Surrogate-model predictions

According to estimated r²SCAN+rVV10, the gold (111) (Fm-3m)/rubidium hexachlorostannate (110) (Fm-3m) interface (remark: this method failed a lab check: work of separation) has an ideal work of separation (W_sep) of 0.3 J m⁻². At the estimated r²SCAN+rVV10 level, the YPt3 (110) (Pm-3m)/Nb3Pt (110) (Pm-3n) interface shows an ideal work of separation (W_sep) of 5.2 J m⁻². At the estimated r²SCAN+rVV10 level, the YNi2 (100) (Fd-3m)/actinium dihydride (111) (Fm-3m) interface shows an ideal work of separation (W_sep) of 2 J m⁻². According to estimated r²SCAN+rVV10, the hafnium (10-11) (P63/mmc)/pentatitanium trisilicide (10-11) (P63/mcm) interface has an ideal work of separation (W_sep) of 3.8 J m⁻². At the estimated r²SCAN+rVV10 level, the dicalcium silicide (100) (Pnma)/Al5C3N (0001) (P63/mmc) interface shows an ideal work of separation (W_sep) of 0.7 J m⁻². At the estimated r²SCAN+rVV10 level, Pd(111) on CaZrO3(001) (orthorhombic perovskite structure) (remark: this method failed a lab check: a work of adhesion's change between two substrates) shows a separation work of 1.4 J m⁻². According to estimated r²SCAN+rVV10, the magnesium (0001) (P63/mmc)/ZrMo2 (110) (Fd-3m) interface has an ideal work of separation (W_sep) of 2.5 J m⁻². According to estimated r²SCAN+rVV10, the cesium azide (110) (I4/mcm)/tellurium (10-10) (P3121) interface has an ideal work of separation (W_sep) of 0.2 J m⁻². According to estimated r²SCAN+rVV10, the LaRu2 (111) (Fd-3m)/ZrRu (111) (Pm-3m) interface has an ideal work of separation (W_sep) of 3.5 J m⁻². According to estimated r²SCAN+rVV10, the indium bismuthide (001) (P4/nmm)/niobium gallium carbide (0001) (P63/mmc) interface has an ideal work of separation (W_sep) of 2.4 J m⁻². At the estimated r²SCAN+rVV10 level, the tungsten carbide (10-10) (P-6m2)/barium orthovanadate (01-15) (R-3m) interface (remark: this method failed a lab check: work of separation) shows an ideal work of separation (W_sep) of 0.9 J m⁻². According to estimated r²SCAN+rVV10, Cmcm SrSn(001) on Fm-3m YSb(100) has an ideal work of separation (W_sep) of 0.7 J m⁻². According to estimated r²SCAN+rVV10, the BaAu2O4 (110) (I41/a)/yttrium orthoaluminate (110) (Pnma) interface has an ideal work of separation (W_sep) of 1.6 J m⁻². According to estimated r²SCAN+rVV10, the tungsten (110) (Im-3m)/silica (101) (I-42d) interface (remark: this method failed a lab check: work of separation) has an ideal work of separation (W_sep) of 2.5 J m⁻². According to estimated r²SCAN+rVV10, P42/mmc PtS(100) on P63/mmc SrIn2P2(0001) has an ideal work of separation (W_sep) of 2.2 J m⁻². According to estimated r²SCAN+rVV10, lanthanum (111) bonded to calcium fluoride (111) (remark: this method failed a lab check: a work of adhesion's change between two substrates) has a separation work of 0.6 J m⁻². According to estimated r²SCAN+rVV10, the titanium hydride (101) (I4/mmm)/cadmium silicon arsenide (110) (I-42d) interface (remark: this method failed a lab check: work of separation) has an ideal work of separation (W_sep) of 1.2 J m⁻². At the estimated r²SCAN+rVV10 level, the CoSn (10-10) (P6/mmm)/LaCuO3 (01-12) (R-3c) interface shows an ideal work of separation (W_sep) of 3.7 J m⁻². According to estimated r²SCAN+rVV10, Cmcm CaAg(010) on Immm CsS(101) (remark: this method failed a lab check: work of separation) has an ideal work of separation (W_sep) of 1.2 J m⁻². According to estimated r²SCAN+rVV10, the calcium chloride (100) (Pnnm)/ruthenium diantimonide (010) (Pnnm) interface has an ideal work of separation (W_sep) of 0.2 J m⁻². According to estimated r²SCAN+rVV10, the Hf3AlN (021) (Cmcm)/zinc metasilicate (110) (C2/c) interface (remark: this method failed a lab check: work of separation) has an ideal work of separation (W_sep) of 2.3 J m⁻². At the estimated r²SCAN+rVV10 level, the SrHg (111) (Pm-3m)/tantalum diantimonide (10-1) (C2/m) interface shows an ideal work of separation (W_sep) of 1.6 J m⁻². At the estimated r²SCAN+rVV10 level, the NdCd (111) (Pm-3m)/ZrRu (110) (Pm-3m) interface shows an ideal work of separation (W_sep) of 2.8 J m⁻². At the estimated r²SCAN+rVV10 level, the vanadium (110) (Im-3m)/zirconium disilicide (010) (Cmcm) interface shows an ideal work of separation (W_sep) of 5.1 J m⁻². According to estimated r²SCAN+rVV10, the ditantalum boride (001) (I4/mcm)/niobium diselenide (0001) (P63/mmc) interface has an ideal work of separation (W_sep) of 2.6 J m⁻². At the estimated r²SCAN+rVV10 level, the niobium tetratelluride (100) (P4/mcc)/MgAg (110) (Pm-3m) interface shows an ideal work of separation (W_sep) of 1 J m⁻². According to estimated r²SCAN+rVV10, the Ta5B6 (010) (Cmmm)/potassium tetrachloroplatinate (001) (P4/mmm) interface (remark: this method failed a lab check: work of separation) has an ideal work of separation (W_sep) of 0.3 J m⁻². According to estimated r²SCAN+rVV10, Fm-3m Pt(111) on P213 RhSi(110) has an ideal work of separation (W_sep) of 3.7 J m⁻². At the estimated r²SCAN+rVV10 level, the PtIn2 (111) (Fm-3m)/gold (100) (Fm-3m) interface shows an ideal work of separation (W_sep) of 2 J m⁻². According to estimated r²SCAN+rVV10, the Mo2GaC (10-12) (P63/mmc)/tantalum diboride (10-11) (P6/mmm) interface has an ideal work of separation (W_sep) of 2.7 J m⁻². At the estimated r²SCAN+rVV10 level, the barium hydride (001) (Pnma)/LaAsTe (101) (Pnma) interface shows an ideal work of separation (W_sep) of 0.9 J m⁻². According to estimated r²SCAN+rVV10, the nickel (100) (Fm-3m)/Ta3Al2C (100) (P4132) interface has an ideal work of separation (W_sep) of 4.7 J m⁻².